Calculated results with some random noise added

With approximate HSE06 hybrid DFT, we obtain for Al on Ga's site next to Zr on Ga's site in β-Ga2O3 (C2/m) an E_bind (Fermi energy at mid-gap, positive = bound) of 0.35 eV. Calculations on the S-Zn pair (S_N–Zn_Ga) in hexagonal GaN with approximate HSE06 hybrid DFT yield an E_bind (Fermi energy at mid-gap, positive = bound) of 0.91 eV.